ML estimates for known or invented materials.

* Tm (Im-3m), single gold impurity atom: ML-DFT-r2SCAN heat of solution from its element -1.16 eV
* Sr<sub>5</sub>NiCu<sub>4</sub> intermetallic (Cmcm), (010) face: ML-DFT-r2SCAN work function 2.43 eV
* neodymium chromium nitride Nd<sub>3</sub>CrN<sub>5</sub> (I4/mcm): ML-DFT-r2SCAN shear modulus 81 GPa
* sodium bismuth sulfide NaBiS<sub>2</sub> (I4<sub>1</sub>/amd), (100) face: an ML model of the study of adsorption in HSE06 (starting from r2SCAN+rVV10's structures) adsorption energy of CO by HSE06 -0.05 eV
* bismuth aluminum arsenide BiAlAs<sub>2</sub> (R3m), T = 300 K: ML-r2SCAN+rVV10 isotopically pure lattice thermal conductivity 9.3 W/(m K)
* Pb<sub>6</sub>Se<sub>3</sub>SCl<sub>4</sub> (P2<sub>1</sub>2<sub>1</sub>2<sub>1</sub>): ML-optB86b-vdW predicted band gap 1.52 eV
* lutetium oxide Lu<sub>2</sub>O<sub>3</sub> (P-3m1), (0001) face: ML-DFT-r2SCAN ionization potential 6.67 eV
* ZrSe<sub>2</sub> (0001) (P-3m1)/Sb<sub>2</sub>S<sub>3</sub> (100) (Pnma) heterointerface: ML-r2SCAN+rVV10 with HSE06 band edges valence offset (film less substrate) -0.13 eV
* Pd<sub>2</sub>Ge on a 4H-SiC (0001) substrate: ML-r2SCAN with HSE06 band edges (remark: this method failed a lab check) electron barrier 1.53 eV
* amorphous Se<sub>52</sub>S<sub>48</sub>: ML-r2SCAN with HSE06's shift (remark: a learned potential made the glass; this method failed a lab check) predicted Tauc gap 1.84 eV
* titanium tungsten nitride Ti<sub>2</sub>WN (Fm-3m), (110) face: an ML model of the study of adsorption in HSE06 (starting from r2SCAN's structures) adsorption energy of H by HSE06 -1.33 eV
* CuSO<sub>4</sub> (Cmcm): ML-r2SCAN+U and HSE06 electronic permittivity 3.15
* CaAlCrO4(OH) (P212121): ML-DFT-HSE06 electronic permittivity 3.58
* stack of two AuI monolayers: ML-r2SCAN+rVV10 (remark: this method failed a lab check) work of separation 0.262 J/m²
* LuNiS2 (C2): ML-DFT-r2SCAN electronic permittivity 11.8
* Mg<sub>4</sub>TePo<sub>3</sub> (P2/c): ML-r2SCAN and r2SCAN+rVV10 electronic permittivity 9.4
* Ge/Zn0.4375Cd0.0625Mg0.5Se on Zn0.5Cd0.5Se(001): ML-HSE06 + spin-orbit coupling (remark: this method failed a lab check) electron barrier from the first layer into the second 0.48 eV
* amorphous Al<sub>0.38</sub>B<sub>0.37</sub>Si<sub>0.25</sub>O<sub>x</sub>N<sub>y</sub> (N/(N+O) = 0.49): ML-r2SCAN+rVV10 (remark: a learned potential made the glass) Young's modulus 144 GPa
* Hf<sub>4</sub>Si<sub>2</sub>Ge<sub>3</sub>As<sub>6</sub>Au<sub>20</sub> (C2/m): ML-DFT-r2SCAN plasma frequency 2.87 eV
* Zr<sub>2</sub>CN<sub>4</sub> (P2<sub>1</sub>/c): ML-DFT-r2SCAN electronic permittivity 6.90
* CoSb on an InAs (110) substrate: ML-DFT-r2SCAN interface energy 0.87 J/m²
* RhGa<sub>4</sub> intermetallic (I4/mmm): ML-DFT-r2SCAN shear modulus 31.7 GPa
* magnesium aluminum cadmium sulfide Mg<sub>3</sub>Al<sub>2</sub>Cd<sub>2</sub>S<sub>8</sub> (P2/m): ML-DD-RSH-CAM with spin-orbit coupling predicted band gap 4.00 eV
* Nb5SiSb2 (I4/mcm), (332) surface: ML-r2SCAN+rVV10 work function 4.17 eV